crystal	symmetry	case	theory	result
GdPaO4	#15	-	ML-r2SCAN, with HSE06's ε∞	static relative permittivity 23.1
Hg8Cd3CrTe12	#1	Cr and Cd on each other's sites, charge: 0	ML-r2SCAN+rVV10	formation energy of a close antisite pair 0.93 eV